ML estimates for possibly hypothetical materials:

1. RuW2S4 (space group P-1): ML-hybrid DFT (HSE06) predicted spin-orbit-corrected direct band-gap energy 1.3 eV
2. tetragonal SbCu2AlS4 (space group I-42m, no. 121): ML-hybrid DFT (HSE06) predicted spin-orbit-corrected direct band-gap energy 1.5 eV
3. monoclinic NdBiLi2Se4 (space group P2/m, no. 10): ML-hybrid DFT (HSE06) (remark: 4f levels left out) predicted spin-orbit-corrected direct band-gap energy 1.8 eV
4. monoclinic ordered YMg0.5Cd1.5AsSe2 (space group Cm, no. 8): ML-r²SCAN+rVV10 predicted spin-orbit-corrected direct band-gap energy 1.2 eV
5. monoclinic Cs3SiTe3 (space group C2/m, no. 12): ML-r²SCAN+rVV10 predicted spin-orbit-corrected direct band-gap energy 2.1 eV
6. orthorhombic InAsO4 (space group Cmmm, no. 65): ML-DFT (r2SCAN) predicted spin-orbit-corrected direct band-gap energy 1.0 eV
7. monoclinic ZrTh2Sr3Ba3As8 (space group P2/c, no. 13): ML-r²SCAN+rVV10 predicted spin-orbit-corrected direct band-gap energy 0.4 eV
8. monoclinic BiAs3Se6 (space group P21/m, no. 11): ML-hybrid DFT (HSE06) predicted spin-orbit-corrected direct band-gap energy 0.9 eV
9. Fr3Cs13H2I6Br8 (space group P-4): ML-r²SCAN+rVV10 predicted spin-orbit-corrected direct band-gap energy 3.5 eV
10. orthorhombic Bi6O7Br3F (space group Pnma, no. 62): ML-DFT (r2SCAN) predicted spin-orbit-corrected direct band-gap energy 2.6 eV
11. cubic RuSeS (space group F-43m, no. 216): ML-DFT (r2SCAN) predicted spin-orbit-corrected direct band-gap energy 0.7 eV
12. cubic Bi3LaSr3 (space group P213, no. 198): ML-r²SCAN+rVV10 predicted spin-orbit-corrected direct band-gap energy 0.6 eV